To the reader: each result here is what a machine-learned model estimates the named functional would give, not a calculation or measurement. Some random noise has been added.

Based on ML-estimated hybrid DFT (HSE06), the binding energy (positive if they attract) (between neutral defects) for substitutional Re next to a Cl interstitial defect in diamond cubic silicon (Fd-3m) is estimated at 1.74 eV.
In the case of Te on Ge's site next to interstitial Ni in diamond-cubic Ge (Fd-3m), the E<sub>b</sub> (neutral pair from neutral constituents, energy released on pairing) from ML-estimated hybrid DFT (HSE06) is 0.70 eV.
In the case of a germanium-for-boron substitution paired with an iron interstitial defect (Ge_B–Fe_i) in cubic BAs (F-43m), the E_bind (neutral pair from neutral constituents, isolated defects minus complex) from ML-estimated hybrid DFT (HSE06) is 0.2 eV.
According to ML-estimated DFT (r2SCAN), the work of adhesion (energy per area to part the interface into relaxed surfaces, leaving the impurity where the energy is lower) for Zn(0001) on W₂C(101) with Cl at 1/4 monolayer coverage between them (remark: not checked against measurements) equals about 1.1 J m-2.
Question: For a single Ta interstitial trapped by the vacancy-dopant cluster Be4V in α-Ge, what is the interstitial detachment energy (cost of moving the added interstitial far from the cluster, all species neutral) in ML-estimated hybrid DFT (HSE06)? Answer: about 3.0 eV.
Within ML-estimated DFT (r2SCAN), the interfacial dopant segregation energy for an extra N atom between lattice sites at an interface site in the ZrGe/Si(100) stack (remark: an idealized interface) comes to -2.8 eV.
With exchange and correlation described by ML-estimated DFT (r2SCAN), the bulk-to-interface transfer energy (dopant energy at the best interface site minus that in the semiconductor) for the H_i defect located at the Ge(110)/Yb (fcc) boundary (remark: an idealized interface) is about -1.1 eV.
For a vacancy–Au defect pair (V_Ga–Auᵢ) in CuAu-I ordered GaInAs₂ (P4̄m2, No. 115, ordered alloy), the ML-estimated hybrid DFT (HSE06) binding energy (positive means attraction) for neutral defects is 2.7 eV.
The ML-estimated hybrid DFT (HSE06) value of the incremental binding energy (separate cluster and interstitial minus the combined complex, all neutral) for the C interstitial added to a vacant site bordered by two Be in substitutional positions in silicon (Si) is 4.9 eV.
ML-estimated hybrid DFT (HSE06) predicts the binding energy (positive if they attract) (between neutral defects) for Na on Ge's site next to Ti on Ge's site in diamond-cubic Ge (Fd-3m) to be 2.09 eV.
As for the Ta_{i}–O_{i} pair in zinc-blende GaAs (F-43m, cubic), the binding energy (positive if they attract) (between neutral defects) with ML-estimated hybrid DFT (HSE06) comes out at about 1.4 eV.
In ML-estimated hybrid DFT (HSE06), the pairing energy (neutral pair from neutral constituents, positive if bound) associated with Mg on Ge's site next to interstitial Pt in diamond-cubic Ge (Fd-3m) is 1.7 eV.
Density functional theory with ML-estimated DFT (r2SCAN) puts the work of separation for Ir(111)/RuB₂(110) with a sheet density of 7.6e14 Cl atoms per cm² between film and substrate (remark: not checked against measurements) at 0.08 J m-2.
Based on ML-estimated hybrid DFT (HSE06), the E$_{bind}$ (neutral defects, isolated defects minus complex) for the C$_\text{Cu}$-As$_\text{Cu}$ complex in dicopper oxide (Pn$\bar{3}$m, No. 224) is estimated at 0.64 eV.
ML-estimated hybrid DFT (HSE06) predicts the binding energy (neutral pair from neutral constituents, > 0 is attractive) for a defect pair of a carbon interstitial and a substitutional nickel impurity at the germanium site (C_{i}–Ni_{Ge}) in zinc blende Si0.5Ge0.5 (ordered alloy structure) to be 2.3 eV.
Method: ML-estimated DFT (r2SCAN); property: relaxed work of separation (cost per unit area of detaching the film, with the impurity on the more favourable face); structure: Ag(111) bonded to YF₃(001) with 11.5 atoms of B per square nanometre in between (remark: not checked against measurements); value: about 0.2 J m-2.
The table lists the ML-estimated hybrid DFT (HSE06) binding energy (positive if they attract) (between neutral defects) for a Mn–Li defect pair (Mnᵢ–Li_Si) in Si (silicon) as 2.9 eV.
